Machine-learning estimates, not calculations

1. L10 NbIr(100)/trigonal La$_{2}$O$_{3}$(0001): surrogate r2SCAN+rVV10 (remark: this method failed a lab check: work of separation) ideal work of separation 1.81 J m⁻²
2. orthorhombic IrGe(001)/rock-salt LiF(100): surrogate r2SCAN+rVV10 (remark: this method failed a lab check: work of separation) ideal work of separation 0.38 J m⁻²
3. cubic C(100)/scheelite-type HfGeO$_{4}$(001): surrogate r2SCAN+rVV10 ideal work of separation 2.95 J m⁻²
4. cubic TiN(100)/C15 MgCu$_{2}$(111): surrogate r2SCAN+rVV10 ideal work of separation 1.8 J m⁻²
5. cubic HfRu(110)/tetragonal CuMnAs(001): surrogate r2SCAN+rVV10 ideal work of separation 3.81 J m⁻²
6. Fm-3m Rh(110) on Pbam Y4C5(110): surrogate r2SCAN+rVV10 ideal work of separation 3.6 J m⁻²
7. Fm-3m Ir(110) on F-43m InAs(110): surrogate r2SCAN+rVV10 (remark: this method failed a lab check: work of separation) ideal work of separation 2.77 J m⁻²
8. trigonal Co$_{2}$AlSi$_{2}$(0001)/orthorhombic YCuS$_{2}$(001): surrogate r2SCAN+rVV10 (remark: this method failed a lab check: work of separation) ideal work of separation 0.73 J m⁻²
9. cubic AlP(100)/orthorhombic TaVO$_{5}$(100): surrogate r2SCAN+rVV10 ideal work of separation 1.28 J m⁻²
10. hexagonal MnAs(10-11)/hexagonal Pd$_{2}$Si(0001): surrogate r2SCAN+rVV10 ideal work of separation 2.18 J m⁻²
11. tetragonal V$_{3}$B$_{2}$(110)/tetragonal Ir$_{3}$Si(110): surrogate r2SCAN+rVV10 ideal work of separation 6.56 J m⁻²
12. Y(0001) on TiSi(110) (FeB structure): surrogate r2SCAN+rVV10 (remark: this method has passed no lab check, and failed one on pairs that react) ideal work of separation 2.58 J m⁻²
13. CsCl-type PrCd(100)/tetragonal SrMoO$_{4}$(001): surrogate r2SCAN+rVV10 (remark: this method failed a lab check: work of separation) ideal work of separation 2.28 J m⁻²
14. Pnma Ru2Si(001) on I41md NbAs(101): surrogate r2SCAN+rVV10 ideal work of separation 3.76 J m⁻²
15. hexagonal NbN(10-10)/cubic LaS(100): surrogate r2SCAN+rVV10 ideal work of separation 2.18 J m⁻²
16. Fd-3m PrMg2(100) on C2/m TaAs2(10-1): surrogate r2SCAN+rVV10 ideal work of separation 2.37 J m⁻²
17. tetragonal CoPt(101)/MAX-phase Ti$_{2}$GaN(0001): surrogate r2SCAN+rVV10 ideal work of separation 5.51 J m⁻²
18. Re(0001) in contact with HfSi(210): surrogate r2SCAN+rVV10 (remark: this method has passed no lab check, and failed one on pairs that react) ideal work of separation 4.3 J m⁻²
19. Cd(0001) in contact with YB-terminated YB$_{2}$(11−21): surrogate r2SCAN+rVV10 (remark: this method has passed no lab check, and failed one on pairs that react) ideal work of separation 1.48 J m⁻²
20. tetragonal YSi$_{2}$(103)/tetragonal FePt(101): surrogate r2SCAN+rVV10 ideal work of separation 2.99 J m⁻²
21. Fm-3m LaMg3(100) on Fd-3m YPt2(110): surrogate r2SCAN+rVV10 ideal work of separation 3 J m⁻²
22. L21 Co$_{2}$FeSi(111)/rhombohedral Bi$_{2}$Se$_{3}$(0001): surrogate r2SCAN+rVV10 (remark: this method failed a lab check: work of separation) ideal work of separation 1.52 J m⁻²
23. cubic TiW(100) [bcc (100)]/cubic LuPd(110): surrogate r2SCAN+rVV10 ideal work of separation 2.83 J m⁻²
24. Pm-3m Ti3AlC(100) on Cmcm ZrSi2(001): surrogate r2SCAN+rVV10 ideal work of separation 3.02 J m⁻²